A machine-learned model estimated all of the following values to approximate the stated functional; they are not calculations or measurements. Some random noise has been added.

Modelling the first-neighbour pair formed by the B_i defect and substitutional Ru on the Ge site in SiGe (remark: all defects neutral) with surrogate HSE06, one finds that the pairwise binding energy is 1.9 eV.
Our surrogate r2SCAN estimate of the work of separation (relaxed, with the impurity staying on whichever surface gives the lower energy) for the Sn(100)/Nb-ended 211 MAX-type Nb2AlC(0001) boundary decorated with Cl at a coverage of 1.10 ML (remark: not checked against measurements) is 0.0 J/m2.
The table lists the surrogate r2SCAN+rVV10 work of separation (relaxed, with the impurity staying on whichever surface gives the lower energy) for Cu(111) deposited over B at 6.8 atoms per nm² on rock salt-type ZrN(110) (remark: this method has passed no lab check, and failed one on pairs that react) as 2.9 J/m².
If surrogate r2SCAN is used for Pt(111) bonded to rock salt-type MgO(110) with an amount of B equivalent to 0.85 ML in between (remark: not checked against measurements), the resulting relaxed separation work is 2.8 J/m2.
Surrogate r2SCAN | the Cr interstitial at the junction of amorphous Dy0.9Si0.1O1.55 and SiGe(001) (remark: an idealized interface; a learned potential made the glass) | interfacial segregation energy | about -7.0 eV
With exchange and correlation described by surrogate HSE06, the neutral binding energy (referenced to the two isolated neutral defects, positive if pairing is favoured) for one Br atom in place of a host O atom as a nearest neighbour of one P atom in place of a host O atom in polar orthorhombic HfO2 is 3.0 eV.
Modelling a single H interstitial at the interface of Si(111) with an overlayer of BeAu (relaxed from COD 1510595) (remark: an idealized interface) with surrogate r2SCAN, one finds that the segregation energy per atom (most stable interface position minus a position inside the semiconductor) is about -0.7 eV.
The short answer is that the surrogate r2SCAN film-substrate work of separation (including relaxation, with the impurity remaining on the surface where it is more stable) for Sn(100) in contact with zircon-type ZrSiO4(101) across an interface containing Zr at a coverage of 1.20 ML (remark: not checked against measurements) is 1.71 J/m2.
The surrogate r2SCAN result for the work of adhesion (energy per area to part the interface into relaxed surfaces, leaving the impurity where the energy is lower) of corundum-type Al2O3(01-12) covered first with B at 8.2 atoms per nm² and then with Ga(010) (remark: not checked against measurements) is 0.3 J/m².
Within the surrogate HSE06 approximation, the association energy (energy released on pairing, with all species neutral) for the nearest-neighbour configuration of Al at an interstitial site and substitutional Mo on the W site in bulk 2H-WS2 takes the value about 1.28 eV.
Using surrogate r2SCAN, we find that the segregation energy (negative when the best interface site is more stable than a site inside the semiconductor) for an interface between V3Si and SiGe(001) containing the Na_i defect (remark: an idealized interface) is about -0.9 eV.
In this work, the pair binding energy for a complex of C at a site normally held by Ge and the Pt_Si substitutional defect at nearest-neighbour separation in SiGe (F-43m) (remark: all defects neutral) at the surrogate HSE06 level is about 0.4 eV.
The table lists the surrogate HSE06 neutral complex binding energy for the Fe-on-Ge substitution in the first coordination shell of an interstitial C atom in Ge (Fd-3m) as 1.9 eV.
In surrogate r2SCAN+rVV10, the work of adhesion (energy per area to part the interface into relaxed surfaces, leaving the impurity where the energy is lower) associated with a layer of Tl(0001) on a substrate of Ti-ended 211 MAX-type Ti2AlC(0001) with 1.1e15 atoms/cm² of Cl sandwiched between them (remark: this method has passed no lab check, and failed one on pairs that react) is 0.5 J/m².
For the Cu(111)/YF3(010) (β-YF3 structure) boundary decorated with N at an areal density of 5.4 nm^-2 (remark: not checked against measurements), the relaxed separation work (lower of the values for leaving the impurity on the film or on the substrate) expected from surrogate r2SCAN is 0.3 J/m2.
The surrogate r2SCAN result for the relaxed work of separation of a layer of Nb(110) on a substrate of tetragonal zirconia-type ZrO2(101) with C at a dose of 1.0e15 cm^-2 sandwiched between them (remark: not checked against measurements) is 0.5 J/m2.
Q: What is the surrogate r2SCAN interface segregation energy for the N-on-Si substitution at the junction of ZrSi (FeB type) and Si(110) (remark: an idealized interface)? A: about -2.06 eV.
